Estimates, from a fitted model

ML-estimated volume per atom V₀ [Å³]:
RbB15 (space group Imma) 8.7
C2ClIn2 20
AsK2LiO4 15.2
tetragonal F2O5Se2 (space group P-42_1c) 15.2
N4OSr4Tl2 19.1
monoclinic Cr5K6O23P2 (space group P2_1/c) 16.1
Cu2GaTi 13.5
Cu3O6RbSn2 14.9
F30In3K10Na3Pd2 15.4
AuF6Li6N2O4P 11.2
P2RuTb2 19.8
Ge3V 15.7
Cu5N5V 11.3
CuHoSn 21
AsLa2 29
Cs2F3O4SbSe 19.3